Approximate values from a learned model for known or invented materials.

Within ML-r2SCAN+rVV10, Fd-3m C(110) on F-43m GaAs(110) (remark: this method failed a lab check) is found to have a work of interfacial separation of 2.75 J/m².
Within ML-r2SCAN+rVV10, amorphous Zn82Al18 oxide (remark: a learned potential made the glass) is found to have a mass density ρ_m of 4.99 g/cm³.
a-Si₀.₉₄Mg₀.₀₆Ox was studied in ML-DFT (r2SCAN) (remark: a learned potential made the glass), where its formation energy E_f equals -2.91 eV/atom.
Lu₇InO₁₂ (space group No. 24) was studied in ML-DFT (r2SCAN) (remark: without LO-TO splitting), where its highest optical phonon frequency at Γ equals 615 cm-1.
ScMo(BO₃)₂ (space group No. 148) was studied in ML-hybrid DFT (HSE06), where its estimated bandgap equals 3.60 eV.
NaCd₂GaSe₄ (space group No. 121) was studied in ML-hybrid DFT (HSE06), where its estimated bandgap equals 2.05 eV.
Within ML-DFT (r2SCAN), Cu₃Al on a SiO₂ substrate (remark: a learned potential made the glass; this method failed a lab check) is found to have an effective gate work function φ_m,eff of 4.12 eV.
a PtTe₂(0001)/AlInP₂(100) [zincblende (110)] stack, lattice match 2 was studied in ML-r2SCAN+rVV10 (remark: this method failed a lab check), where its work of interfacial separation equals 0.37 J/m².
Within ML-r2SCAN+rVV10, RhGe (space group No. 198) is found to have a κ_L (avg., isotopically pure, 300 K, r2SCAN-BTE) of 4.9 W/(m K).
Cmcm CaPtO3(001) on Pm-3m Na3OCl(100) was studied in ML-r2SCAN+rVV10 with HSE06 band edges, where its VBO (CaPtO₃ − Na₃OCl) equals 0.47 eV.
Within ML-DFT (r2SCAN), a dilute Fe solute in Rh (space group No. 229) is found to have a solution energy relative to the elemental solute of -0.47 eV.
Within ML-r2SCAN+rVV10 with HSE06 band edges, Co on Ga's site in GaAlSb2 (space group R3m) (remark: further charges may be stable) is found to have a charge-state transition level (0/+) referenced to the VBM of 0.01 eV.
The (001) surface plane of Fe₈Cu₃AuGa₂Ge₅ (space group No. 6) was studied in ML-DFT (r2SCAN), where its ΔE_H* (r2SCAN) equals -0.29 eV.
V_Ni migration in NiIrGe (space group No. 129) (path: the easiest) was studied in ML-r2SCAN on a learned potential's paths, where its migration barrier equals 1.60 eV.
1L-TiS₃ supported on VTe₂ was studied in ML-r2SCAN+rVV10 with HSE06 band edges (remark: this method failed a lab check), where its electron barrier height equals 0.36 eV.
Within ML-DFT (r2SCAN), a-Si₀.₇₁Zr₀.₁₅Cr₀.₁₄ (remark: a learned potential made the glass; the modulus is about 15% above a fully relaxed glass's) is found to have a Young's modulus (Y) of 126 GPa.
Within ML-DFT (r2SCAN), the (001) surface plane of CuMgTi₂O₆ (space group No. 2) is found to have an ionization potential of 6.15 eV.
Within ML-r2SCANh, MgCdHg₂S₄ (space group No. 148) is found to have a static dielectric constant of 12.1.
Within ML-r2SCAN+rVV10, 1L-ZrS₂ supported on AuAl₂(111) is found to have a work per unit area to rigidly separate the interface of 1.03 J/m².
Within ML-hybrid DFT (HSE06), the (114) surface plane of NaNpF₄ (space group No. 141) (from the bulk band edges) is found to have an ionization potential of 5.35 eV.
Within ML-r2SCAN+rVV10, the Ru(0001)–Sn-terminated CaSnO₃(010) interface (remark: this method failed a lab check) is found to have a work of separation (WoS) of 2.41 J/m².
Within ML-r2SCAN+rVV10, 1L-PtS₂ supported on NbSe₂ is found to have a work per unit area to rigidly separate the interface of 0.31 J/m².
a Mg₂V₂O₇(001)/InSe(0001) [P6₃/mmc] stack was studied in ML-r2SCAN+rVV10 (remark: this method failed a lab check), where its work of interfacial separation equals 0.23 J/m².
1L-GeS supported on ZrSiS was studied in ML-r2SCAN+rVV10, where its work per unit area to rigidly separate the interface equals 0.32 J/m².
Within ML-DFT (r2SCAN), C₇H₄N₂O₂ (space group No. 19) is found to have a hole eff. mass of 6.9 m0.
Within ML-DFT (r2SCAN), Cu₀.₆₈W₀.₁₆Zr₀.₁₆ metallic glass (remark: a learned potential made the glass) is found to have a ΔE_f of 0.12 eV/atom.
Within ML-r2SCAN+rVV10 with HSE06 band edges, the Cd(0001)–GaN(101̄0) interface is found to have an electron barrier height of 1.21 eV.
Within ML-PBE0, K₂RbTaO₄ (space group No. 148) (remark: without LO-TO splitting) is found to have a highest optical phonon frequency at Γ of 842 cm-1.
La₅GeSi₂ (space group No. 140) was studied in ML-r2SCAN, quasi-harmonic to first order, where its r2SCAN-calculated average linear thermal expansivity at room temperature equals 12.1 ppm/K.
Within ML-DFT (r2SCAN), SrLa3P8 (space group P21/c) is found to have a shear modulus G of 34.7 GPa.
ordered Bi₂Te₂.₅Se₀.₅ (space group No. 8) was studied in ML-r2SCAN+rVV10, where its shear modulus G equals 18.2 GPa.
Within ML-DFT (r2SCAN), the (010) surface plane of Zr₃CoZn (space group No. 26) is found to have an E_vac − E_F of 3.68 eV.